ML-r2SCAN+rVV10 predicts that the Pt(100)–1L GeSe interface has a unrelaxed work of separation of 3.01 J/m². ML-r2SCAN+rVV10 with HSE06 band edges predicts that the Rh(111)–1L GeSe interface (remark: this method failed a lab check) has an electron barrier of 0.79 eV. ML-r2SCAN predicts that Rb<sub>3</sub>Hf<sub>2</sub> in No. 136 has a resistivity at 300 K of 65 μΩ cm. ML-r2SCAN gives LiInGe2O6 in C2/c (remark: without LO-TO splitting) a highest zone-center phonon frequency of 882 cm⁻¹. ML-r2SCAN predicts that Sc4Ta2C3S3 in C2/c has a formation energy of -1.42 eV per atom. ML-PBEsol gives the (103) facet of ordered Sn<sub>0.25</sub>Ge<sub>0.5</sub>Si<sub>0.25</sub> in No. 122 a surface energy of 1.07 J/m². ML-r2SCAN predicts that Pt<sub>3</sub>GeSi<sub>2</sub> in No. 11 has a bulk modulus of 175 GPa. ML-r2SCAN predicts that Y2Zn2TaN5 in Cm has an electronic permittivity by r2SCAN of 7.21. ML-r2SCAN gives CaSc<sub>2</sub>Mg in No. 99 (remark: without LO-TO splitting) a highest zone-center phonon frequency of 244 cm⁻¹. ML-r2SCAN gives CaSc<sub>2</sub>HfS<sub>6</sub> in No. 146 a formation energy of -2.11 eV per atom. ML-r2SCAN+rVV10 with HSE06 band edges predicts that a Bi vacancy defect in Bi<sub>4</sub>GeO<sub>7</sub> in No. 164 (at the chemical potential limit most favorable to the defect) (remark: further charges may be stable) has a formation energy with Fermi level in mid gap of 0.88 eV. ML-r2SCAN gives KBiSe2 in Fd-3m a bulk modulus of 38.1 GPa. ML-HSE06 predicts that InGeF<sub>3</sub> in No. 8 has an estimated band gap of 3.13 eV. ML-r2SCAN+rVV10 predicts that the (100) facet of GeNb<sub>3</sub>Te<sub>6</sub> in No. 62 has a work function of 4.94 eV. ML-r2SCAN+rVV10 predicts that non-crystalline Ge<sub>0.31</sub>Te<sub>0.12</sub>Se<sub>0.57</sub> (remark: a learned potential made the glass) has a Young's modulus of 16.2 GPa. ML-r2SCAN+rVV10 with HSE06 band edges gives a CoAl(110)/SiO<sub>2</sub>(0001) (quartz structure) stack an electron barrier of 2.91 eV. ML-r2SCAN gives the (110) facet of Ca<sub>2</sub>Sc<sub>4</sub>V<sub>3</sub>N<sub>9</sub> in No. 225 a surface energy of 1.28 J/m². ML-RPBE gives the (211) surface of YbCu4P2 in P42/mnm an adsorption energy of H by RPBE of -0.37 eV. ML-r2SCAN+rVV10 predicts that KCu<sub>3</sub>S<sub>2</sub> in No. 164 has a formation energy of -0.56 eV per atom. ML-r2SCAN+rVV10 with HSE06 band edges predicts that Co(0001) on ZnF2(100) (rutile structure) has an electron barrier of 1.90 eV. ML-r2SCAN+D3 gives non-crystalline Ge<sub>0.42</sub>Se<sub>0.29</sub>S<sub>0.29</sub> (remark: a learned potential made the glass) an estimated gap without tail states of 1.79 eV. ML-HSE06 gives the (100) facet of strontium orthosilicate (Sr<sub>2</sub>SiO<sub>4</sub>) in No. 4 (from the bulk band edges) an ionization potential of 5.99 eV. ML-r2SCAN predicts that a neutral N vacancy defect in Mg<sub>3</sub>Ti<sub>10</sub>N<sub>13</sub> in No. 123 (in the nitrogen-rich limit) has a formation energy of 2.44 eV. ML-r2SCAN+rVV10 predicts that Ba<sub>2</sub>SnBiAs in No. 162 has a bulk modulus of 31.0 GPa. ML-HSE06 gives TiFe<sub>10</sub>SbSe<sub>9</sub> in No. 198 an estimated band gap of 0.96 eV. ML-r2SCAN gives the (011) facet of La<sub>2</sub>Y in No. 62 a surface energy of 0.84 J/m². ML-r2SCAN+rVV10 predicts that HfAl6Hg3I2Cl26 in P2/c (at 300 K) has an isotopically pure lattice thermal conductivity of 0.310 W/(m K). ML-RPBE predicts that the (10-11) facet of Cd<sub>2</sub>Ni<sub>3</sub>P in No. 160 has an adsorption energy of N by RPBE of 0.83 eV. ML-HSE06 gives amorphous Sb27S73 (remark: a learned potential made the glass) an estimated gap without tail states of 1.93 eV. ML-r2SCAN+rVV10 with HSE06 band edges predicts that a trigonal CaMg<sub>2</sub>As<sub>2</sub>(0001)/cubic Li<sub>2</sub>AgSb(100) junction, lattice match 3 has a valence offset (film less substrate) of -1.47 eV. ML-PBEsol predicts that Zn<sub>4</sub>Fe<sub>3</sub>CuPd<sub>24</sub> in No. 99 has an estimated band gap of 0.00 eV. ML-r2SCAN+rVV10 gives a B1 NdTe(100)/triclinic HfZrO<sub>4</sub>(110) [baddeleyite (110)] stack (remark: this method failed a lab check) a work of separation of 1.02 J/m².